Surrogate-model predictions for possibly hypothetical materials (not calculations).

Task: estimate the ML-r²SCAN+rVV10 result for a Co(0001) contact to WSi2N4 monolayer.
Answer: unrelaxed work of separation 0.47 J/m²

Task: estimate the ML-r²SCAN+rVV10 with HSE06 band edges result for the CuAu(101)/ZnAl2O4(001) interface.
Answer: electron barrier 2.82 eV

Q: What does ML-r²SCAN+rVV10 give for a dilute W solute in Sb (R-3m, no. 166)?
A: The heat of solution from its element is 3.23 eV.

Q: What does ML-HSE06 + SOC give for the AlxGa1−xP (x = 0.1875)/Ge heterojunction on GaAs(001) (remark: this method failed a lab check)?
A: The electron barrier from the first layer into the second is 0.07 eV.

Q: What does ML-r²SCAN+rVV10 with HSE06 band edges give for Ti(0001) on Li3PO4(010) (lithiophosphate structure)?
A: The electron barrier is 2.95 eV.

Q: What does ML-DFT-r2SCAN give for amorphous Si49Al39Mg12 oxide (remark: a learned potential made the glass)?
A: The formation energy is -2.99 eV/atom.

Task: estimate the ML-DFT-HSE06 result for CsLi2Be2H7 (Pnma, no. 62).
Answer: estimated band gap 5.59 eV

Q: What does ML-r²SCAN+rVV10 with HSE06 band edges give for a Fm-3m Co2FeAl(110)/P4mm PbTiO3(100) Schottky contact (remark: this method failed a lab check)?
A: The electron barrier is 0.59 eV.

Q: What does ML-r²SCAN on a learned potential's paths give for vacancy-mediated Sr self-diffusion in SrTa2O6 (Pbam, no. 55) (ion charge: 2, path: the easiest)?
A: The migration barrier is 3.35 eV.

Task: estimate the ML-r²SCAN+U and HSE06 result for MgFeHf4S10 (Amm2, no. 38).
Answer: static dielectric constant 16.3

Task: estimate the ML model of a learned potential result for amorphous La39Sc35Si26 oxide.
Answer: density 4.66 g/cm³

Task: estimate the ML-DFT-r2SCAN result for a (10-4)-oriented surface of YIn3N4 (P2/m, no. 10).
Answer: surface energy 1.13 J/m2

Task: estimate the ML-DFT-r2SCAN result for a film of CaSi on F-terminated diamond(001).
Answer: interface energy -3.50 J/m²

Task: estimate the ML-r²SCAN+rVV10 result for ordered BaSe0.75S0.25 (R-3m, no. 166) (temperature: 300).
Answer: mean lattice thermal conductivity with one isotope of each element at 300 K by the Boltzmann equation in r2SCAN 5.9 W/(m K)

Q: What does ML-r²SCAN with HSE06 band edges give for YRh on InAlP2(001) (remark: this method failed a lab check)?
A: The electron barrier is 0.82 eV.

Task: estimate the ML-DD-RSH-CAM result for a La atom occupying a Cd lattice site (La_{Cd}) in Ag2CdSiTeSe3 (Cm, no. 8) (remark: further charges may be stable).
Answer: transition level above valence band (+1/0) 1.43 eV

Task: estimate the ML-DFT-r2SCAN result for a neutral Ru monovacancy (V_{Ru}) in TaRu7 (P-6m2, no. 187) (Ru-rich).
Answer: formation energy 2.51 eV

Q: What does ML-DFT-r2SCAN give for MgPtAl (Pnma, no. 62)?
A: The mean linear thermal expansion at 300 K is 11.9 ppm/K.

Task: estimate the ML-DFT-r2SCAN result for CaZr(AsO4)2 (I-4m2, no. 119).
Answer: electronic permittivity 3.67

Task: estimate the ML model of a dielectric-dependent hybrid + SOC result for the LaAlxSc1−xO3 (x = 0.75)/LaAlO3 heterojunction on KTaO3(001) (remark: this method failed a lab check).
Answer: hole barrier from the first layer into the second -0.07 eV

Q: What does an ML model of a learned potential give for melt-quenched amorphous 63.9MgO-23.1Y2O3-7.5Al2O3-5.4Ta2O5 (mol%)?
A: The density is 4.52 g/cm³.

Q: What does ML-r²SCAN+D3 give for melt-quenched amorphous As56Se6S38 (remark: a learned potential made the glass)?
A: The formation energy is -0.01 eV/atom.

Q: What does ML-DFT-r2SCAN give for CdAl4S7 (F-43m, no. 216)?
A: The electronic permittivity by r2SCAN is 5.04.

Task: estimate the ML-DFT-r2SCAN result for a-Co54Y16P30 (remark: a learned potential made the glass; the modulus is about 15% above a fully relaxed glass's).
Answer: Young's modulus 139 GPa